Estimated by a model fitted to DFT

orthorhombic CuTe(001) covered by orthorhombic ScGe(010) / ML-estimated r2SCAN+rVV10 / work per unit area to separate the interface into two free surfaces 1.02 J/m2
hexagonal FeSn(0001) covered by cubic ZrMo₂(111) / ML-estimated r2SCAN+rVV10 / work per unit area to separate the interface into two free surfaces 4.63 J/m2
Sc(0001)–YF₃(001) interface / ML-estimated r2SCAN+rVV10 (remark: this method failed a lab check: a work of adhesion's change between two substrates) / reversible work per unit area to separate the interface into two free surfaces 1.4 J/m2
tetragonal SrS₂(001) covered by zircon-type ZrSiO₄(110) / ML-estimated r2SCAN+rVV10 / work per unit area to separate the interface into two free surfaces 0.88 J/m2